At the ML-r²SCAN+D3 level, a-Si$_{0.35}$S$_{0.3}$Ge$_{0.24}$Ga$_{0.11}$ (remark: a learned potential made the glass) shows a predicted E$_{g}$ (without band tails) of 1.6 eV.

At the ML model of a learned potential level, amorphous Ga oxynitride with 27% N shows a mass density of 4.4 g/cm³.

According to ML-r²SCAN+U, the (1 1 1) face of CoMg$_{30}$O$_{32}$Y [P4/mmm] has an IP of 3.1 eV.

According to ML-r²SCAN, CaP$_{8}$Zn [P$\bar{1}$] has a r2SCAN high-frequency relative permittivity of 10.

According to ML-r²SCAN+rVV10 with HSE06 band edges, the trigonal HfS$_{2}$(0001)/cubic GeTe(111) heterojunction, fit 2 has a valence-band edge of HfS$_{2}$ above that of GeTe of -1.7 eV.

According to ML-r²SCAN+rVV10, MgF$_{2}$(100) (rutile structure) with a Cd(0001) overlayer (remark: this method failed a lab check) has a work of separation of 0.2 J m-2.

At the ML-r²SCAN with HSE06's shift level, amorphous hafnium germanium oxynitride (Hf$_{0.64}$Ge$_{0.36}$O$_{0.839}$N$_{0.774}$) (remark: a learned potential made the glass; this method failed a lab check) shows a predicted Tauc gap energy E$_{T}$ of 3.4 eV.

At the ML-r²SCAN+U level, Cs$_{2}$W$_{2}$O$_{7}$ (cesium ditungstate) [P2$_{1}$2$_{1}$2] shows a predicted energy band gap of 3.3 eV.